ZrRu2 on AlSb(001)
functional: ML-r2SCAN
interface energy: 0.47 J m⁻²

lanthanum monogermanide/c-BN(001) contact
functional: ML-r2SCAN
interface energy: 2.93 J m⁻²

YGa₂/cadmium sulfide (0001) contact
functional: ML-r2SCAN
interface energy: -0.98 J m⁻²

Hf₅Ga₃/aluminum nitride (0001) contact
functional: ML-r2SCAN
interface energy: 1.89 J m⁻²

Ta₅B₆/H-terminated diamond(110) contact
functional: ML-r2SCAN
interface energy: 2.08 J m⁻²

niobium diboride/aluminum nitride (0001̄) contact
functional: ML-r2SCAN
interface energy: 1.79 J m⁻²

zirconium monohydride/O-terminated diamond(111) contact
functional: ML-r2SCAN
interface energy: -6.81 J m⁻²

Ir₂Si/c-BN(001) contact
functional: ML-r2SCAN
interface energy: 3.83 J m⁻²

titanium disilicide/H-terminated diamond(110) contact
functional: ML-r2SCAN
interface energy: 0.82 J m⁻²

LaCu₂/gallium arsenide (110) contact
functional: ML-r2SCAN
interface energy: -1.15 J m⁻²

Yb₃Ge₅/aluminum antimonide (001) contact
functional: ML-r2SCAN
interface energy: 0.35 J m⁻²

RhSn/O-terminated diamond(111) contact
functional: ML-r2SCAN
interface energy: -2.11 J m⁻²

Rh3Te2 on ZnO(000-1)
functional: ML-r2SCAN
interface energy: 1.19 J m⁻²

VPt/silicon(001) contact, with Ir segregation
functional: ML-r2SCAN
interface energy: 0.12 J m⁻²

TaNi₃/InAlP₂(001) contact
functional: ML-r2SCAN
interface energy: 0.66 J m⁻²

NbPt2 on β-Ga2O3(001)
functional: ML-r2SCAN
interface energy: 1.52 J m⁻²